Machine-learning estimates, not calculations

## P4/mmm Ba2Nb5O9(001) on Fm-3m Fe3Si(111)
ML-estimated r²SCAN+rVV10 results
work of separation: 2.1 J/m²

## Rh(111) in contact with cuprite-type Cu₂O(111)
ML-estimated r²SCAN+rVV10 results
remark: this method failed a lab check: a work of adhesion's change between two substrates
work of separation: 2.3 J/m²